All results below come from a machine-learned surrogate that estimates what the named method would give; none is a calculation or measurement. Some random noise has been added.

When the interface between Ir(111) and RuO2(101) containing 4.1 atoms/nm² of H (remark: not checked against measurements) is treated with ML-predicted r2SCAN, the relaxed work of separation (cost per unit area of detaching the film, with the impurity on the more favourable face) is 1.48 J/m^2.
System: Nb on Si's site next to interstitial Cl in diamond cubic Si (Fd-3m); functional: ML-predicted HSE06; complex binding energy for neutral defects (energy released on pairing): about 3.2 eV.
The ML-predicted HSE06 value of the binding energy (positive if they attract) (between neutral defects) for Co on Si's site next to O on Si's site in zinc-blende SiGe (F-43m, an ordered alloy) is 1.22 eV.
Q: What is the ML-predicted HSE06 binding energy (positive if they attract) (between neutral defects) for S on Ge's site next to Zr on Si's site in zinc-blende SiGe (F-43m, an ordered alloy)? A: about 1.89 eV.
Turning to CuPd(110) in contact with tetragonal zirconia-type HfO2(101) across an interface containing C impurities at 5.6e14 cm⁻² (remark: this method failed a lab check: a work of adhesion's change between two substrates), the ML-predicted r²SCAN+rVV10 work of separation amounts to 1.17 J/m^2.
With ML-predicted HSE06, the sequential binding energy (energy with which the preformed neutral cluster holds one further neutral interstitial) for interstitial Ta held at the dopant-decorated vacancy TeV in diamond-cubic germanium is 2.8 eV.
With exchange and correlation described by ML-predicted HSE06, the binding energy Eb (neutral defects, energy released on pairing) for interstitial Co next to interstitial Mo in diamond-cubic Ge (Fd-3m) is 1.5 eV.
With ML-predicted r²SCAN+rVV10, the film-substrate work of separation (including relaxation, with the impurity remaining on the surface where it is more stable) for the Cr(110)/VSi-terminated V3Si(001) junction incorporating B at a dose of 3.1e14 cm^-2 (remark: this method has passed no lab check, and failed one on pairs that react) is 4.6 J/m^2.
For reference, the ML-predicted HSE06 stepwise interstitial binding energy for the defect in α-germanium made by adding an extra C atom between lattice sites to a vacant site bordered by four B in substitutional positions (remark: all defects neutral) is about 4.0 eV.
The ML-predicted HSE06 value of the complex binding energy (neutral pair from neutral constituents, isolated defects minus complex) for an yttrium dopant on a zinc site next to an arsenic dopant on an oxygen site in wurtzite ZnO is about 0.9 eV.
The segregation energy (best interface site versus semiconductor bulk, negative values favour pile-up) for one Co atom in an interstitial position at the interface that Si(110) forms with Be (remark: an idealized interface), according to ML-predicted r2SCAN, is about -1.89 eV.
The value we adopt for the ML-predicted r²SCAN+rVV10 film-substrate work of separation (including relaxation, with the impurity remaining on the surface where it is more stable) of the TiAl(101)/Ta2C(01-12) junction incorporating an amount of F equivalent to 0.62 ML (remark: this method has passed no lab check, and failed one on pairs that react) is 1.4 J/m^2.
Result for a nearest-neighbor Sn_Si–Pt_i pair in Si-I, ML-predicted HSE06 level, binding energy (positive if they attract) (between neutral defects): 0.3 eV.
Density functional theory with ML-predicted r2SCAN puts the segregation energy (final minus initial energy as the dopant leaves the semiconductor interior for the best interface site) for the LaGa2/Si(100) interface with C substituting for Si (remark: an idealized interface) at about -0.6 eV.
For interstitial Nb next to interstitial Nb in cubic Y2O3 (Ia-3), the ML-predicted HSE06 pairing energy (neutral defects, isolated defects minus complex) is 1.68 eV.
Our ML-predicted HSE06 estimate of the binding energy for neutral pair from neutral constituents (positive = bound) for a N(i)-Ti(Ga) pair in CuAu-I ordered InGaAs2 (alloy with ordered site occupancy) is 2.77 eV.
Method: ML-predicted r²SCAN+rVV10; property: relaxed work of separation; structure: Cu(111) deposited over a sheet density of 3.8e14 Cl atoms per cm² on NiSi(011) (remark: this method has passed no lab check, and failed one on pairs that react); value: 1.0 J/m^2.
